Machine-learning estimates for materials that may not exist.

ML-r²SCAN run on calcium manganese rhodium phosphide (CaMnRhP2) [I-4m2, #119] finished: B0 = 96 GPa